Surrogate-model predictions

At the ML-r2SCAN+rVV10 level, a P-421c Pd4Se (001)/I-42m Cu2WS4 (001) stack (remark: this method failed a lab check: work of separation) shows a work of separation per unit area of 1.41 J m-2.
At the ML-r2SCAN+rVV10 level, an I4/mcm V5Si3 (110)/Pm-3m TmAu (100) stack shows a work of separation per unit area of 3.35 J m-2.
At the ML-r2SCAN+rVV10 level, a Cmcm ZrSi2 (010)/Cmcm CaTi2O4 (010) stack shows a work of separation per unit area of 2.29 J m-2.
At the ML-r2SCAN+rVV10 level, an I4/mmm In (101)/P63/mmc Tl (0001) stack shows a work of separation per unit area of 0.9 J m-2.
According to ML-r2SCAN+rVV10, a Pmmn Cu3Al (001)/Cmcm YSi (001) stack has a work of separation per unit area of 2.2 J m-2.
At the ML-r2SCAN+rVV10 level, a Pnma PdGe (011)/P63/mmc Cd (0001) stack shows a work of separation per unit area of 1.44 J m-2.
According to ML-r2SCAN+rVV10, an Im-3m Nb (110)/Cmc21 WP2 (111) stack has a work of separation per unit area of 4.06 J m-2.
At the ML-r2SCAN+rVV10 level, a P-4m2 CdZnTe2 (100) [zincblende (110)]/P-43m Cu3NbS4 (110) stack shows a work of separation per unit area of 0.56 J m-2.